Output of a DFT surrogate for materials that may not exist

When monolayer bismuth telluride/tungsten (110) is calculated with ML-r2SCAN+rVV10 with HSE06 band edges (remark: this method failed a lab check), the electron barrier is -0.61 eV. When monolayer tin monoxide/zinc (0001) is calculated with ML-r2SCAN+rVV10 with HSE06 band edges (remark: this method failed a lab check), the electron barrier is 1.63 eV. We ran ML-r2SCAN+rVV10 with HSE06 band edges on monolayer WSSe (S side down)/Cu3Au (111) (remark: this method failed a lab check) and found that its electron barrier is 0.47 eV. When monolayer antimonene on Ir(111) is calculated with ML-r2SCAN+rVV10 with HSE06 band edges (remark: this method failed a lab check), the electron barrier is 0.98 eV. When monolayer phosphorene/titanium diselenide is calculated with ML-r2SCAN+rVV10 with HSE06 band edges (remark: this method failed a lab check), the electron barrier is 1.27 eV. When monolayer MoSSe (S side down) on CoSi2(111) is calculated with ML-r2SCAN+rVV10 with HSE06 band edges (remark: this method failed a lab check), the electron barrier is 0.77 eV. When monolayer bismuth oxychloride/platinum (110) is calculated with ML-r2SCAN+rVV10 with HSE06 band edges (remark: this method failed a lab check), the electron barrier is 0.00 eV. When monolayer SnO on Ni(100) is calculated with ML-r2SCAN+rVV10 with HSE06 band edges (remark: this method failed a lab check), the electron barrier is 1.87 eV. We ran ML-r2SCAN+rVV10 with HSE06 band edges on monolayer phosphorene/tantalum nitride (110) (remark: this method failed a lab check) and found that its electron barrier is 0.57 eV. When monolayer MoSe2 on Mo(110) is calculated with ML-r2SCAN+rVV10 with HSE06 band edges (remark: this method failed a lab check), the electron barrier is 0.76 eV. We ran ML-r2SCAN+rVV10 with HSE06 band edges on monolayer indium monoselenide/ruthenium aluminide (110) (remark: this method failed a lab check) and found that its electron barrier is 0.84 eV. We ran ML-r2SCAN+rVV10 with HSE06 band edges on monolayer bismuth telluride/iron (110) (remark: this method failed a lab check) and found that its electron barrier is -0.71 eV. We ran ML-r2SCAN+rVV10 with HSE06 band edges on monolayer GaTe on Ag(110) (remark: this method failed a lab check) and found that its electron barrier is 0.39 eV. We ran ML-r2SCAN+rVV10 with HSE06 band edges on monolayer MoSSe (S side down)/rhodium ditelluride (remark: this method failed a lab check) and found that its electron barrier is 0.59 eV. When monolayer molybdenum diselenide/PdBi2 is calculated with ML-r2SCAN+rVV10 with HSE06 band edges (remark: this method failed a lab check), the electron barrier is 0.39 eV. We ran ML-r2SCAN+rVV10 with HSE06 band edges on monolayer bismuth oxyiodide/scandium (0001) (remark: this method failed a lab check) and found that its electron barrier is -0.79 eV. When monolayer germanium selenide/bismuth (0001) is calculated with ML-r2SCAN+rVV10 with HSE06 band edges (remark: this method failed a lab check), the electron barrier is 0.96 eV. We ran ML-r2SCAN+rVV10 with HSE06 band edges on monolayer antimonene/molybdenum disilicide (110) (remark: this method failed a lab check) and found that its electron barrier is 0.72 eV. We ran ML-r2SCAN+rVV10 with HSE06 band edges on monolayer zirconium diselenide/magnesium (10-10) (remark: this method failed a lab check) and found that its electron barrier is 0.21 eV. We ran ML-r2SCAN+rVV10 with HSE06 band edges on monolayer WS2 on Ta(100) (remark: this method failed a lab check) and found that its electron barrier is 0.71 eV. When monolayer hafnium disulfide/palladium ditelluride is calculated with ML-r2SCAN+rVV10 with HSE06 band edges (remark: this method failed a lab check), the electron barrier is 0.29 eV. We ran ML-r2SCAN+rVV10 with HSE06 band edges on monolayer Sb2Te3 on Pb(110) (remark: this method failed a lab check) and found that its electron barrier is -0.25 eV. When monolayer zirconium disulfide/zirconium silicon telluride is calculated with ML-r2SCAN+rVV10 with HSE06 band edges (remark: this method failed a lab check), the electron barrier is 0.29 eV. When monolayer bismuth oxybromide/vanadium ditelluride is calculated with ML-r2SCAN+rVV10 with HSE06 band edges (remark: this method failed a lab check), the electron barrier is -0.01 eV. We ran ML-r2SCAN+rVV10 with HSE06 band edges on monolayer indium monoselenide/ruthenium (10-10) (remark: this method failed a lab check) and found that its electron barrier is 1.02 eV. When monolayer palladium disulfide/HfSiS is calculated with ML-r2SCAN+rVV10 with HSE06 band edges (remark: this method failed a lab check), the electron barrier is 0.76 eV. We ran ML-r2SCAN+rVV10 with HSE06 band edges on monolayer MoSSe (Se side down)/iron (110) (remark: this method failed a lab check) and found that its electron barrier is 0.91 eV. We ran ML-r2SCAN+rVV10 with HSE06 band edges on monolayer MoSSe (Se side down)/titanium carbide (100) (remark: this method failed a lab check) and found that its electron barrier is 0.93 eV. We ran ML-r2SCAN+rVV10 with HSE06 band edges on monolayer WSSe (Se side down)/rhodium (100) (remark: this method failed a lab check) and found that its electron barrier is 1.11 eV. When monolayer molybdenum diselenide/rhodium (110) is calculated with ML-r2SCAN+rVV10 with HSE06 band edges (remark: this method failed a lab check), the electron barrier is 0.87 eV. We ran ML-r2SCAN+rVV10 with HSE06 band edges on monolayer α-In2Se3 (octahedral indium down)/copper (100) (remark: this method failed a lab check) and found that its electron barrier is -0.44 eV. We ran ML-r2SCAN+rVV10 with HSE06 band edges on monolayer hafnium diselenide/AuIn2 (111) (remark: this method failed a lab check) and found that its electron barrier is 0.21 eV.